Ir$_{2}$Rh$_{5}$ (#139) was studied in ML-DFT (r2SCAN), where its bulk modulus equals 310 GPa.